Surrogate-model predictions

ML-r²SCAN+rVV10 gives NiGe(011) deposited on Ru₅Si₃(010) a work of separation per unit area of 3 J/m2.
ML-r²SCAN+rVV10 predicts that Pm-3m LaSn3(111) on Fm-3m Li2O(111) (remark: this method failed a lab check: work of separation) has a work of separation per unit area of 0.5 J/m2.
ML-r²SCAN+rVV10 gives Pm-3m YZn(100) on I4/mmm Sr2TiO4(001) (remark: this method failed a lab check: work of separation) a work of separation per unit area of 1.5 J/m2.
ML-r²SCAN+rVV10 predicts that Ni(110) deposited on IrGe(001) has a work of separation per unit area of 3.6 J/m2.
ML-r²SCAN+rVV10 predicts that P63/mmc V2GaC(10-10) on I41/amd ZrSiO4(100) (remark: this method failed a lab check: work of separation) has a work of separation per unit area of 0.7 J/m2.
ML-r²SCAN+rVV10 predicts that Al(111) deposited on MoB₂(10-11) has a work of separation per unit area of 3.5 J/m2.
ML-r²SCAN+rVV10 predicts that cubic ZnS(111)A deposited on CaI₂(0001) has a work of separation per unit area of 0.2 J/m2.
ML-r²SCAN+rVV10 gives TiTe₂(0001) deposited on Ti₃Al(0001) a work of separation per unit area of 1.7 J/m2.